According to ML-r²SCAN, the Hf-W-Ni compound Hf3WNi4 (P2/m, No. 10) has a ħω_p (max) of 4.03 eV.

At the ML-r²SCAN level, the In-Ag-Ga compound In3AgGa3 (C2/m, No. 12) shows a ħω_p (max) of 6.61 eV.